Machine-learning estimates, not calculations

crystal; functional; remark; work per unit area to separate the interface into two free surfaces [J/m2]
hexagonal Zr (0001)/marcasite-type OsSb2 (010) junction; ML-r2SCAN+rVV10; this method failed a lab check: work of separation; 3.2
C49 ZrSi2 (001)/rhombohedral SnSb2Te4 (0001) junction; ML-r2SCAN+rVV10; this method failed a lab check: work of separation; 0.7
B1 HoAs (100)/hexagonal close-packed Os (10-10) junction; ML-r2SCAN+rVV10; -; 2.9
R-3m TlSbTe2(0001) on P42/mnm MnO2(101); ML-r2SCAN+rVV10; -; 0.6
cubic Ir (111)/orthorhombic Ag2BaSnS4 (001) junction; ML-r2SCAN+rVV10; this method failed a lab check: work of separation; 1.9
orthorhombic Si2N2O (100)/PbFCl-type NdSF (001) junction; ML-r2SCAN+rVV10; -; 1.8
α-Ti3AlC2 (0001)/hexagonal Ru (10-10) junction; ML-r2SCAN+rVV10; -; 5.5
orthorhombic Ag3Sn (001)/D019 Ti3Al (0001) junction; ML-r2SCAN+rVV10; -; 2.9